Estimates for ideal, clean interfaces

| compound | theory | remark | ideal work of separation [J m⁻²] |
|---|---|---|---|
| Ag2BaS2 (0001)/samarium oxysulfide (0001) interface | surrogate r2SCAN+rVV10 | - | 0.62 |
| La3TaO7 (110)/lanthanum oxysulfide (0001) interface | surrogate r2SCAN+rVV10 | - | 0.95 |
| silver subfluoride (01-11)/barium stannate (110) interface | surrogate r2SCAN+rVV10 | this method failed a lab check: work of separation | 1.32 |
| C2/m Nb2Se(001) on P63mc CdSe(10-10) | surrogate r2SCAN+rVV10 | this method failed a lab check: work of separation | 0.81 |
| SrMg (100)/ZrRh3 (100) interface | surrogate r2SCAN+rVV10 | - | 3.33 |
| K(110) on LaAlO3(10−10) (rhombohedral perovskite structure) | surrogate r2SCAN+rVV10 | this method failed a lab check: a work of adhesion's change between two substrates | 0.53 |
| zirconium (10-10)/RbO (011) interface | surrogate r2SCAN+rVV10 | this method failed a lab check: work of separation | 0.72 |
| silicon ditelluride (0001)/RbHoO2 (10-11) interface | surrogate r2SCAN+rVV10 | this method failed a lab check: work of separation | 0.39 |
| I4/mcm Mo5Ge3(110) on I222 Ag2BaSnSe4(001) | surrogate r2SCAN+rVV10 | this method failed a lab check: work of separation | 1.83 |
| CsAuCl3 (001)/ferroelectric orthorhombic zirconia (100) interface | surrogate r2SCAN+rVV10 | - | 0.23 |
| P-3m1 Ta2C(10-10) on P21/c TaON(100) | surrogate r2SCAN+rVV10 | this method failed a lab check: work of separation | 3.22 |
| YPt3 (100)/nickel (111) interface | surrogate r2SCAN+rVV10 | - | 3.97 |
| tetragonal zirconia (101)/antimony triiodide (0001) interface | surrogate r2SCAN+rVV10 | - | 0.41 |
| zinc silicon nitride (010)/barium antimonate (10-11) interface | surrogate r2SCAN+rVV10 | - | 1.93 |
| P-3m1 MgAl2C2(10-11) on P21/c HfO2(11-1) | surrogate r2SCAN+rVV10 | - | 1.52 |
| Y4C5 (100)/Co2MnSi (110) interface | surrogate r2SCAN+rVV10 | - | 2.02 |